tetragonal YGa2N2 (I4/mcm, #140) was studied in ML-r2SCAN, where its lowest plasma frequency equals 2.04 eV. Within ML-r2SCAN, monoclinic Sr2Pd6SnSb (C2/m, #12) is found to have a reflectance (450 nm) of 51.7 %. orthorhombic Rb5CuO2(OH)2 (Pnma, #62) was studied in ML-r²SCAN shifted to the HSE06 gap, where its refractive index at long wavelengths equals 1.67. Within ML-r2SCAN, tetragonal SrAg2Ge2 (I4/mmm, #139) is found to have a mean interband ε2 from 800 to 2500 nm of 14.1. orthorhombic YSBr (Pmmn, #59) was studied in ML-r²SCAN+rVV10 and r²SCAN, where its mean longitudinal polar phonon equals 32.2 meV. triclinic ZnVO3 (P-1, #2) (temperature: 300 K) was studied in ML-r²SCAN+U, where its four phonon percent of heat carrying phonons scattering equals 12.5. Within ML-r2SCAN, Pr4Nb2NiB5Rh12 (Ima2) is found to have a density of 9.7 g/cm³. tetragonal ZnNi4S5 (I-4, #82) was studied in ML-r²SCAN+rVV10, where its lead of parallel spins over the best other order equals -34 meV per magnetic atom. Within ML-r2SCAN, cubic BiRhSe (P213, #198) is found to have a highest longitudinal phonon frequency at gamma of 224 cm-1. orthorhombic GaAu2Ag (Cmmm, #65) was studied in ML-r2SCAN, where its plasmonic quality −ε1/ε2 at 633 nm equals 1.22. Within ML-r²SCAN+rVV10, rhombohedral Y2AlS (R-3m, #166) is found to have a lowest plasmon of 14.1 eV. tetragonal La5Sr4Sn4 (I4/m, #87) was studied in ML-r2SCAN, where its absorption of a small sphere in water (400 to 700 nm) equals 18.1 μm²/μm³. monoclinic Ba3Ni9Al2 (Pc, #7) was studied in ML-r2SCAN, where its Debye temperature equals 258 K. monoclinic SrV5O7 (C2, #5) was studied in ML-r²SCAN+U, where its estimated least direct gap slope with log volume equals 0.80 eV. Within ML-r²SCAN+rVV10, Sb(0001) on Ni2Si(101) (Co2Si structure) (remark: this method failed a lab check) is found to have a work of adhesion (at most twice the metal's surface energy) of 0.60 J/m². Within ML-r²SCAN+rVV10, triclinic N9H9Cl3 (P-1, #2) is found to have a Poisson ratio of 0.299. rhombohedral SrCa6O(AsO4)4 (R-3m, #166) was studied in ML-r²SCAN shifted to the HSE06 gap, where its efficiency of an ideal solar cell 0.5 μm thick by direct absorption equals 0.0 %. NiAgYF6 (P42nm) was studied in ML-r2SCAN, where its largest shear d equals 2.83 pC/N. Within ML-r²SCAN+rVV10 and r²SCAN, Cs2Zn6Cd3S10 (Cmc21) is found to have a largest harvesting figure of 0.82 GPa. Within ML-r²SCAN+U, orthorhombic NiGeRuO5 (Pnma, #62) (temperature: 300 K) is found to have a lattice thermal conductivity of 11.9 W/(m K). Within ML-r²SCAN+rVV10, triclinic Pt5H11F4Nd2P (P-1, #2) is found to have an electron density of states mass of 1.93 m_e. orthorhombic HfBa5Mo6 (Cmmm, #65) was studied in ML-r2SCAN, where its states at Fermi level with spin-orbit coupling equals 0.77 per eV per atom. Within ML-r²SCAN+rVV10 with HSE06 band edges, P21/c SrBiO3(10-1) on an I41/amd BaCu2O2(001) substrate, lattice match 2 is found to have a conduction offset (film less substrate) of -1.45 eV. monoclinic Na3Mn4Te6 (C2/m, #12) was studied in ML-r²SCAN+rVV10, where its states at the Fermi level equals 0.254 per eV per atom.